Q: What does ML-r2SCAN meta-GGA give for triclinic La3Re2O10 in P-1?
A: The universal anisotropy factor AU is 0.58.

Task: estimate the ML-r2SCAN meta-GGA result for trigonal Hf2ScNi20Pt in P-3.
Answer: energy of cohesion 5.04 eV/atom

Task: estimate the ML-r2SCAN meta-GGA result for Y2Pd3GaCu4 in P-4m2.
Answer: g(EF) 0.465 per eV per atom

Task: estimate the ML-HSE06 hybrid DFT result for orthorhombic Ba2Pb2YCu3S8 in P222_1.
Answer: predicted direct band gap 1.89 eV

Q: What does ML-r2SCAN+rVV10 with HSE06 band edges give for a HfMo2(100) contact to Bi2Se3O10(11-1) (remark: this method failed a lab check)?
A: The p-type Schottky barrier is 3.37 eV.

Q: What does ML-HSE06 + SOC give for In0.0625Al0.9375Sb/Cd0.6875Mg0.3125Se0.875Te0.125 on InP(001)?
A: The predicted bandgap of Cd0.6875Mg0.3125Se0.875Te0.125 is 1.68 eV.

Task: estimate the ML-r2SCAN+rVV10 result for triclinic BaCr2Te4 in P-1.
Answer: transverse sound velocity 1.74 km s⁻¹

Q: What does ML-r2SCAN meta-GGA give for monoclinic Ca3AlIn3GaMo3 in C2/m?
A: The max. plasma freq. is 3.27 eV.

Task: estimate the ML-r2SCAN meta-GGA result for Sc2Ag4Ge3I3 in P-62c.
Answer: solar absorptance of an opaque sample 57.5 %

Q: What does ML-r2SCAN meta-GGA give for monoclinic K4US5 in Pm?
A: The V/N is 29.8 A^3/atom.

Task: estimate the ML-r2SCAN meta-GGA result for tetragonal Pd4CuAg in P4/mmm.
Answer: luminous transmittance of a 10 nm thick film 26.4 %

Task: estimate the ML-HSE06 hybrid DFT result for rhombohedral CoCr2GeO6 in R3.
Answer: sub-bandgap reflectance 0.138

Q: What does ML-r2SCAN meta-GGA give for orthorhombic Mg3Mn8Zn7Cu2 in Pmmm?
A: The ε2 at 0.5 eV excluding the intraband (Drude) term is 89.

Task: estimate the ML-r2SCAN+rVV10 shifted to the HSE06 gap result for tetragonal Zn2AlP5 in I-4.
Answer: predicted excess of the optical onset over the energy gap 0.439 eV

Q: What does ML-r2SCAN meta-GGA give for tetragonal MoTiSe in P4/nmm?
A: The luminous transmittance of a 10 nm thick film is 23.1 %.

Task: estimate the ML-r2SCAN+rVV10 result for a CaZrO3(001)/Nb5B6(010) stack.
Answer: shortest distance across the interface 2.06 Å

Q: What does ML-r2SCAN meta-GGA give for orthorhombic V5CTe2 in Pbam?
A: The ε2 at 1 eV excluding the intraband (Drude) term is 35.7.

Q: What does ML-r2SCAN meta-GGA give for tetragonal Al4In6GaRhW3 in P4/mmm?
A: The R at the reflectance dip is 52.8 %.

Q: What does ML-r2SCAN+rVV10 and r2SCAN give for hexagonal rubidium peroxide in P-62m?
A: The polaron mass for holes is 17.5 mₑ.

Task: estimate the ML-r2SCAN+rVV10 shifted to the HSE06 gap result for HfZrIBrCl6 in P21.
Answer: long-wavelength Δn 0.107

Q: What does ML-r2SCAN meta-GGA give for monoclinic Rb2NaP2S6 in C2?
A: The polaronic binding energy of a conduction electron is 83 meV.

Q: What does ML-r2SCAN+rVV10 and r2SCAN give for orthorhombic FrCsS3 in Cmc2_1?
A: The thin-film piezo coefficient e31f (max.) is 0.162 C/m2.

Task: estimate the ML-r2SCAN meta-GGA result for orthorhombic In3Au5Sn in Imma.
Answer: DFT+SOC formation energy -0.15 eV/atom

Task: estimate the ML-r2SCAN+rVV10 result for tetragonal CuCd2GeSe4 in I-42m.
Answer: solar absorptance of an opaque sample 73.1 %